Machine-learning estimates, not calculations

- monoclinic HfO2 (P21/c), Na on Hf's site next to interstitial F: estimated hybrid DFT (HSE06) binding energy E$_b$ (> 0 is attractive) for $\mathrm{Na_{Hf}}$′′′ + $\mathrm{F_{i}}$′ -> ($\mathrm{Na_{Hf}}$–$\mathrm{F_{i}}$)′′′′ 0.03 eV
- wurtzite BeO (P63mc), Fe on Be's site next to Ga on O's site: surrogate hybrid DFT (HSE06) binding energy E$_b$ (> 0 is attractive) for $\mathrm{Fe_{Be}}^{•}$ + $\mathrm{Ga_{O}}^{•}$ -> ($\mathrm{Fe_{Be}}$–$\mathrm{Ga_{O}}$)$^{••}$ 1.61 eV
- diamond-cubic germanium (Fd$\bar{3}$m, cubic), defect pair of substitutional O and substitutional Bi ($\mathrm{O_{Ge}}$–$\mathrm{Bi_{Ge}}$): estimated hybrid DFT (HSE06) binding energy E$_b$ (> 0 is attractive) for Fermi energy at the valence band edge 0.71 eV
- θ-Al2O3 (C2/m), Hf on Al's site next to P on Al's site: estimated hybrid DFT (HSE06) binding energy E$_b$ (> 0 is attractive) for Fermi energy at mid-gap -0.83 eV
- rutile germanium oxide, defect pair of a Sn substitutional on Ge and an In substitutional on Ge ($\mathrm{Sn_{Ge}}$–$\mathrm{In_{Ge}}$): ML-predicted hybrid DFT (HSE06) binding energy E$_b$ (> 0 is attractive) for Fermi energy at mid-gap -0.07 eV
- 4H-carborundum, defect pair of a Ni interstitial defect and an O substitutional on C ($\mathrm{Ni_{i}}$–$\mathrm{O_{C}}$): surrogate hybrid DFT (HSE06) binding energy E$_b$ (> 0 is attractive) for $\mathrm{O_{C}}^{×}$ + $\mathrm{Ni_{i}}^{×}$ -> ($\mathrm{O_{C}}$–$\mathrm{Ni_{i}}$)$^{×}$ 1.32 eV
- zinc-blende GaAs (F-43m), Cl on As's site next to Cl on As's site: estimated hybrid DFT (HSE06) binding energy E$_b$ (> 0 is attractive) for $\mathrm{Cl_{As}}^{••}$ + $\mathrm{Cl_{As}}^{••}$ -> ($\mathrm{Cl_{As}}$–$\mathrm{Cl_{As}}$)$^{••••}$ -0.9 eV
- beta-Si3N4 (P63/m), interstitial Cr next to interstitial K: estimated hybrid DFT (HSE06) binding energy E$_b$ (> 0 is attractive) for $\mathrm{Cr_{i}}^{×}$ + $\mathrm{K_{i}}^{•}$ -> ($\mathrm{Cr_{i}}$–$\mathrm{K_{i}}$)$^{•}$ 0.58 eV
- molybdenite (molybdenum(IV) sulfide) (P6$_3$/mmc, hexagonal), defect pair of a Re substitutional on Mo and a Ge substitutional on Mo ($\mathrm{Re_{Mo}}$–$\mathrm{Ge_{Mo}}$): estimated hybrid DFT (HSE06) binding energy E$_b$ (> 0 is attractive) for $\mathrm{Ge_{Mo}}$′ + $\mathrm{Re_{Mo}}^{•}$ -> ($\mathrm{Ge_{Mo}}$–$\mathrm{Re_{Mo}}$)$^{×}$ 0.38 eV
- h-boron nitride, defect pair of a Cl interstitial defect and an O substitutional on N ($\mathrm{Cl_{i}}$–$\mathrm{O_{N}}$): ML-hybrid DFT (HSE06) binding energy E$_b$ (> 0 is attractive) for neutral pair from neutral constituents 4.08 eV
- bixbyite In2O3 (Ia-3), S on O's site next to interstitial O: ML-predicted hybrid DFT (HSE06) binding energy E$_b$ (> 0 is attractive) for $\mathrm{S_{O}}^{×}$ + $\mathrm{O_{i}}^{×}$ -> ($\mathrm{S_{O}}$–$\mathrm{O_{i}}$)$^{×}$ 0.95 eV
- alpha-quartz SiO2 (P3221), Be on Si's site next to F on O's site: ML-hybrid DFT (HSE06) binding energy E$_b$ (> 0 is attractive) for $\mathrm{Be_{Si}}$′′ + $\mathrm{F_{O}}^{•}$ -> ($\mathrm{Be_{Si}}$–$\mathrm{F_{O}}$)′ 4.44 eV
- 2H-tungsten(IV) selenide, defect pair of a vacancy on the Se sublattice and antisite Se on the W sublattice ($\mathrm{V_{Se}}$–$\mathrm{Se_{W}}$): ML-predicted hybrid DFT (HSE06) binding energy E$_b$ (> 0 is attractive) for Fermi energy at the conduction band edge 0.68 eV
- beta-gallia, defect pair of a Ca substitutional on Ga and a Ba substitutional on Ga ($\mathrm{Ca_{Ga}}$–$\mathrm{Ba_{Ga}}$): surrogate hybrid DFT (HSE06) binding energy E$_b$ (> 0 is attractive) for neutral pair from neutral constituents 1.05 eV
- diamond cubic Si (Fd-3m), interstitial C next to interstitial Na: estimated hybrid DFT (HSE06) binding energy E$_b$ (> 0 is attractive) for $\mathrm{C_{i}}$′ + $\mathrm{Na_{i}}^{•}$ -> ($\mathrm{C_{i}}$–$\mathrm{Na_{i}}$)$^{×}$ 1.07 eV
- wurtzite aluminium nitride, defect pair of a vacancy on the Al sublattice and an As substitutional on N ($\mathrm{V_{Al}}$–$\mathrm{As_{N}}$): surrogate hybrid DFT (HSE06) binding energy E$_b$ (> 0 is attractive) for $\mathrm{As_{N}}^{•}$ + $\mathrm{V_{Al}}^{×}$ -> ($\mathrm{As_{N}}$–$\mathrm{V_{Al}}$)$^{•}$ 5.39 eV
- indium gallium zinc oxide (P2/m, monoclinic), defect pair of a vacancy on the In sublattice and antisite In on the Ga sublattice ($\mathrm{V_{In}}$–$\mathrm{In_{Ga}}$), alloy in an ordered configuration: estimated hybrid DFT (HSE06) binding energy E$_b$ (> 0 is attractive) for $\mathrm{In_{Ga}}^{×}$ + $\mathrm{V_{In}}$′′′ -> ($\mathrm{In_{Ga}}$–$\mathrm{V_{In}}$)′′′ 0 eV
- wurtzite gallium(III) nitride, defect pair of a Cl interstitial defect and an As substitutional on Ga ($\mathrm{Cl_{i}}$–$\mathrm{As_{Ga}}$): ML-predicted hybrid DFT (HSE06) binding energy E$_b$ (> 0 is attractive) for Fermi energy at the valence band edge -0.88 eV
- zinc-blende GaSb (F-43m), O on Sb's site next to interstitial vanadium (V, which isn't a vacancy): ML-predicted hybrid DFT (HSE06) binding energy E$_b$ (> 0 is attractive) for neutral pair from neutral constituents 1.19 eV
- B4 zinc(II) oxide, defect pair of the Zn self-interstitial and a vanadium interstitial defect: estimated hybrid DFT (HSE06) binding energy E$_b$ (> 0 is attractive) for neutral pair from neutral constituents 0.19 eV
- zinc-blende gallium(III) phosphide, defect pair of a C interstitial defect and a Ca substitutional on Ga ($\mathrm{C_{i}}$–$\mathrm{Ca_{Ga}}$): surrogate hybrid DFT (HSE06) binding energy E$_b$ (> 0 is attractive) for Fermi energy at mid-gap 0.48 eV
- monoclinic ZrO2 (P21/c), C on O's site next to Fe on Zr's site: ML-estimated hybrid DFT (HSE06) binding energy E$_b$ (> 0 is attractive) for $\mathrm{C_{O}}^{••••••}$ + $\mathrm{Fe_{Zr}}^{×}$ -> ($\mathrm{C_{O}}$–$\mathrm{Fe_{Zr}}$)$^{••••••}$ 0.96 eV
- sinoite (disilicon dinitride oxide), defect pair of an Y substitutional on Si and a Be substitutional on Si ($\mathrm{Y_{Si}}$–$\mathrm{Be_{Si}}$): ML-hybrid DFT (HSE06) binding energy E$_b$ (> 0 is attractive) for Fermi energy at the valence band edge 1.69 eV
- carbon (Fd$\bar{3}$m, cubic), defect pair of a H interstitial defect and substitutional B ($\mathrm{H_{i}}$–$\mathrm{B_{C}}$): ML-estimated hybrid DFT (HSE06) binding energy E$_b$ (> 0 is attractive) for $\mathrm{B_{C}}$′ + $\mathrm{H_{i}}^{•}$ -> ($\mathrm{B_{C}}$–$\mathrm{H_{i}}$)$^{×}$ 2.07 eV
- zinc-blende ZnS, defect pair of a vacancy on the S sublattice and a Mo substitutional on Zn ($\mathrm{V_{S}}$–$\mathrm{Mo_{Zn}}$): estimated hybrid DFT (HSE06) binding energy E$_b$ (> 0 is attractive) for $\mathrm{Mo_{Zn}}^{×}$ + $\mathrm{V_{S}}^{••}$ -> ($\mathrm{Mo_{Zn}}$–$\mathrm{V_{S}}$)$^{••}$ 0.58 eV
- hexagonal lanthanum(III) oxide, defect pair of a Cl interstitial defect and a Cl substitutional on O ($\mathrm{Cl_{i}}$–$\mathrm{Cl_{O}}$): ML-predicted hybrid DFT (HSE06) binding energy E$_b$ (> 0 is attractive) for $\mathrm{Cl_{O}}^{•}$ + $\mathrm{Cl_{i}}^{•}$ -> ($\mathrm{Cl_{O}}$–$\mathrm{Cl_{i}}$)$^{••}$ 0.23 eV
- hafnium zirconate (Pc, monoclinic), defect pair of a Mn substitutional on Zr and an I substitutional on O ($\mathrm{Mn_{Zr}}$–$\mathrm{I_{O}}$), alloy in an ordered configuration: ML-predicted hybrid DFT (HSE06) binding energy E$_b$ (> 0 is attractive) for Fermi energy at the conduction band edge 1 eV
- cubic scandium(III) oxide, defect pair of a Fe interstitial defect and a N substitutional on O ($\mathrm{Fe_{i}}$–$\mathrm{N_{O}}$): surrogate hybrid DFT (HSE06) binding energy E$_b$ (> 0 is attractive) for $\mathrm{N_{O}}^{••}$ + $\mathrm{Fe_{i}}^{•••}$ -> ($\mathrm{N_{O}}$–$\mathrm{Fe_{i}}$)$^{•••••}$ -0.84 eV
- HfSiO4 (I41/amd), Fe on Hf's site next to a vacancy of Hf: surrogate hybrid DFT (HSE06) binding energy E$_b$ (> 0 is attractive) for neutral pair from neutral constituents 0.42 eV
- zinc-blende InP (F-43m), Ti on In's site next to interstitial N: ML-estimated hybrid DFT (HSE06) binding energy E$_b$ (> 0 is attractive) for Fermi energy at mid-gap 0.83 eV
- rock-salt magnesia, defect pair of a Fe interstitial defect and a Sc substitutional on Mg ($\mathrm{Fe_{i}}$–$\mathrm{Sc_{Mg}}$): ML-estimated hybrid DFT (HSE06) binding energy E$_b$ (> 0 is attractive) for Fermi energy at the valence band edge -1.54 eV